Rough figures, taken from calculations and perturbed at random.

According to approximate HSE06, the binding energy (positive if they attract) (between neutral defects) for Ca on Hf's site next to Si on Hf's site in monoclinic HfO2 (P21/c) (remark: the host may rearrange around Ca_Hf–Si_Hf(0); the host may rearrange around Ca_Hf(0)) equals 1.18 eV.
In the case of the Y_Zr-Sc_Zr associate in m-zirconia (remark: the host may rearrange around Sc_Zr–Y_Zr(0)), the binding energy (positive if they attract) (between neutral defects) from approximate HSE06 is about 1.3 eV.
The short answer is that the approximate HSE06 binding energy (positive if they attract) (between neutral defects) for the V_O-Mg_Zn associate in ZnO (zinc oxide) is -0.54 eV.
If you need the binding energy (positive if they attract) (between neutral defects) for the Ga_Zn-Al_Zn associate in ZnO (zinc oxide), approximate HSE06 gives -0.17 eV.
The value we adopt for the approximate HSE06 binding energy (positive if they attract) (between neutral defects) of the Y_Zr-Sr_Hf associate in monoclinic ordered Hf0.5Zr0.5O2 (Pc, no. 7, an ordered alloy) (remark: the host may rearrange around Sr_Hf–Y_Zr(0)) is 0.4 eV.
The approximate HSE06 functional places the binding energy (positive if they attract) (between neutral defects) for the F_i-P_Ge associate in zinc-blende Si0.5Ge0.5 (an ordered alloy) (remark: F_i can rearrange into a lower defect) at about 1.8 eV.
According to approximate HSE06, the binding energy (positive if they attract) (between neutral defects) for the F_i-Al_Si associate in 4H-silicon carbide equals about 3.08 eV.
